In place of calculations or measurements, all entries below give a machine-learned model's estimate of what the named method would yield. Some random noise has been added.

Here the complex binding energy (sum of the two neutral formation energies minus that of the neutral pair) for the 1NN complex of W on a host lattice site with H at an interstitial site in Si is given by ML-estimated HSE06 as 2.2 eV.
With the ML-estimated HSE06 functional, the overall binding energy for the vacancy-dopant cluster Mg2P2V in Ge (Fd-3m) (remark: all defects neutral) works out to 5.4 eV.
Estimated neutral-pair binding energy for the 1NN complex of Sc substituting for Si with the W interstitial in SiGe, ordered as zinc blende (the real alloy is random) (ML-estimated HSE06): 2.2 eV.
The neutral-pair binding energy that ML-estimated HSE06 assigns to the first-neighbour pair formed by the Re_Ge substitutional defect and O occupying one Ge site in germanium is 2.0 eV.
In the ML-estimated HSE06 description of a vacancy whose nearest neighbours include three Ga in germanium with the N interstitial attached (remark: all defects neutral), the interstitial-to-cluster binding energy is 4.71 eV.
The ML-estimated HSE06 data give the binding energy (energy released when two neutral defects form a neutral pair) for germanium containing Cu substituting for Ge and C on the Ge sublattice as nearest neighbours as about 0.3 eV.
Q: What is the ML-estimated HSE06 binding energy (neutral pair relative to its separate neutral parts, positive if bound) for a defect pair in germanium with an interstitial Ta atom next to a single Pt atom replacing Ge? A: 1.99 eV.
ML-estimated HSE06 | Mg occupying one Ge site immediately neighbouring the Co interstitial in SiGe (F-43m) | neutral complex binding energy | 2.4 eV
The ML-estimated HSE06 number for the binding energy (drop in energy from two distant neutral defects to one neutral pair) of silicon containing the Co interstitial and the Li interstitial as nearest neighbours is 1.10 eV.
Here the neutral-state binding energy for a defect pair in Ge with Re on a host lattice site next to Zr at an interstitial site is given by ML-estimated HSE06 as about 1.6 eV.
For the 1NN complex of a single Sb atom replacing Ge with a single Pd atom replacing Si in SiGe (F-43m), the ML-estimated HSE06 neutral-state binding energy is about 1.93 eV.
